Estimated by a model fitted to DFT

Task: estimate the ML-predicted r2SCAN+rVV10 result for Na$_2$S$_5$(110)/SrHfO$_3$(001).
Answer: work of separation per unit area 0.71 J/m^2

Task: estimate the ML-predicted r2SCAN+rVV10 result for Fm-3m NiSi2(110) on P63/mmc Lu(10-10).
Answer: work of separation per unit area 2.97 J/m^2

Task: estimate the ML-predicted r2SCAN+rVV10 result for I4/mmm VNi3(112) on P63/mmc BN(0001) (remark: this method failed a lab check: work of separation).
Answer: work of separation per unit area 1.07 J/m^2

Task: estimate the ML-predicted r2SCAN+rVV10 result for Fd-3m LaMg2(111) on Pm-3m SrHg(111).
Answer: work of separation per unit area 1.55 J/m^2

Q: What does ML-predicted r2SCAN+rVV10 give for TaN(10$\bar{1}$0) (P$\bar{6}$2m)/Nb$_3$B$_2$(100)?
A: The work of separation per unit area is 4.89 J/m^2.

Task: estimate the ML-predicted r2SCAN+rVV10 result for Ag(111) on MgGa2O4(001) (spinel structure) (remark: this method failed a lab check: a work of adhesion's change between two substrates).
Answer: interface separation energy 0.64 J/m^2

Q: What does ML-predicted r2SCAN+rVV10 give for Ir(001)/IrSi(011) (remark: this method has passed no lab check, and failed one on pairs that react)?
A: The interface separation energy is 4.48 J/m^2.

Task: estimate the ML-predicted r2SCAN+rVV10 result for NdSe(100)/Ba$_2$BiSbO$_6$(11$\bar{2}$0) (remark: this method failed a lab check: work of separation).
Answer: work of separation per unit area 1.88 J/m^2

Q: What does ML-predicted r2SCAN+rVV10 give for K(110) on TaSi2(10−11) (C40 structure) (remark: this method has passed no lab check, and failed one on pairs that react)?
A: The interface separation energy is 1.02 J/m^2.

Q: What does ML-predicted r2SCAN+rVV10 give for Hf(10$\bar{1}$1)/Ba$_4$Sb$_2$O(101) (remark: this method failed a lab check: work of separation)?
A: The work of separation per unit area is 1.32 J/m^2.

Task: estimate the ML-predicted r2SCAN+rVV10 result for Pt$_3$Ge(101)/TiAl(001).
Answer: work of separation per unit area 5.16 J/m^2

Q: What does ML-predicted r2SCAN+rVV10 give for HfSi$_2$(010)/c-BN(110) (remark: this method failed a lab check: work of separation)?
A: The work of separation per unit area is 2.2 J/m^2.